# Machine-learning estimates for possibly hypothetical materials (not first-principles results)

Task: estimate the ML-r2SCAN result for cubic Pt4ZrLa [No. 216].
Answer: elastic constant C12 136 GPa

Task: estimate the ML-r2SCAN result for Li5Sc5Hf4N12 [P-4b2].
Answer: elastic constant C12 93 GPa

Task: estimate the ML-r²SCAN+U result for orthorhombic CoEu2BaS5 [No. 25].
Answer: elastic constant C12 34 GPa

Q: What does ML-r²SCAN+U give for CaCrP2O7 [P-1]?
A: The elastic constant C12 is 54 GPa.

Task: estimate the ML-r2SCAN result for erbium hafnate pyrochlore.
Answer: elastic constant C12 119 GPa

Q: What does ML-r2SCAN give for orthorhombic Pd6Bi11In2Sr7 [No. 71]?
A: The elastic constant C12 is 37 GPa.

Task: estimate the ML-r2SCAN result for orthorhombic Ag2RhY3 [No. 65].
Answer: elastic constant C12 63 GPa

Task: estimate the ML-r2SCAN result for tetragonal Al3Mn3Sc9GeN20 [No. 123].
Answer: elastic constant C12 120 GPa

Q: What does ML-r2SCAN give for orthorhombic NbHfB2 [No. 63]?
A: The elastic constant C12 is 110 GPa.

Task: estimate the ML-r2SCAN result for orthorhombic IrLa2Se5 [No. 55].
Answer: elastic constant C12 48 GPa

Q: What does ML-r2SCAN give for antiperovskite InCe3N?
A: The elastic constant C12 is 31 GPa.

Q: What does ML-r²SCAN+rVV10 give for monoclinic Sr6Sb2AsN [No. 14]?
A: The elastic constant C12 is 25 GPa.

Q: What does ML-r2SCAN give for monoclinic CuNi4Sc2B4 [No. 12]?
A: The elastic constant C12 is 126 GPa.

Task: estimate the ML-r2SCAN result for monoclinic AgZn5Y4 [No. 12].
Answer: elastic constant C12 50 GPa

Task: estimate the ML-r2SCAN result for TaWBa6 [Pmmm].
Answer: elastic constant C12 9 GPa

Q: What does ML-r2SCAN give for monoclinic Cu3Sc2ZrDy2 [No. 12]?
A: The elastic constant C12 is 55 GPa.

Q: What does ML-r²SCAN+rVV10 give for triclinic FeGa3Si3GeH8O18 [No. 1]?
A: The elastic constant C12 is 45 GPa.

Task: estimate the ML-r2SCAN result for tetragonal Al3Ga2ZnTi2 [No. 115].
Answer: elastic constant C12 67 GPa

Q: What does ML-r2SCAN give for cubic BiPt3 [No. 221]?
A: The elastic constant C12 is 170 GPa.

Task: estimate the ML-r2SCAN result for hexagonal Zn6Ag4Sr [No. 187].
Answer: elastic constant C12 65 GPa

Task: estimate the ML-r2SCAN result for orthorhombic GaAu4In2Si3 [No. 70].
Answer: elastic constant C12 78 GPa

Q: What does ML-r2SCAN give for Hf15Zr10Mn2Mo3 [P1]?
A: The elastic constant C12 is 77 GPa.

Task: estimate the ML-r²SCAN+U result for monoclinic CuMn4LaBa3O14 [No. 8].
Answer: elastic constant C12 79 GPa

Q: What does ML-r2SCAN give for tetragonal Rh7RuPdY3 [No. 107]?
A: The elastic constant C12 is 130 GPa.

Q: What does ML-r2SCAN give for cubic Zn3Sr2F15 [No. 225]?
A: The elastic constant C12 is 37 GPa.

Q: What does ML-r2SCAN give for cubic Zn6TaMg [No. 225]?
A: The elastic constant C12 is 85 GPa.

Q: What does ML-r2SCAN give for tetragonal Sn4Zn3AgSr2 [No. 115]?
A: The elastic constant C12 is 41 GPa.

Q: What does ML-r2SCAN give for rhombohedral Ir4Mn3SrS6O3 [No. 166]?
A: The elastic constant C12 is 94 GPa.

Task: estimate the ML-r2SCAN result for PdS2 [Pnnm].
Answer: elastic constant C12 63 GPa

Task: estimate the ML-r2SCAN result for tetragonal Ga2Ir2Y [No. 139].
Answer: elastic constant C12 124 GPa

Q: What does ML-r2SCAN give for Ba2GeSi [P21/m]?
A: The elastic constant C12 is 18 GPa.

Q: What does ML-r2SCAN give for rhombohedral Sr3Ba3B4O12 [No. 167]?
A: The elastic constant C12 is 57 GPa.